| Crystal | Symmetry | System | Functional | Remark | Result |
|---|---|---|---|---|---|
| cubic AlN | F-43m | Mg-on-Al substitution | an ML model of the study of a defect (r2SCAN, against HSE06's band edges, with one trapped carrier's self-interaction removed) | further charges may be stable | ΔEf of the defect at midgap under optimal growth conditions for its formation 1.30 eV |
| BaMg2Si2O7 | P21 | Ba-on-Mg antisite | ML-HSE06 | further charges may be stable | trap level Et − Ev (−1/0) 6.21 eV |
| amorphous Ge63Se37 | - | - | ML-r2SCAN+rVV10 | a learned potential made the glass | Young's modulus E 45.5 GPa |
| Sc2GaB | P63/mmc | - | ML-r2SCAN, from the Fermi surface | - | ⟨ωp⟩ 4.14 eV |